These calculated values have been blurred a little, so none is exact

At the approximate HSE06 level, substitutional Y on the Hf sublattice in polar orthorhombic HfO2 shows a transition level for 0/-1 relative to the VBM of 0.66 eV.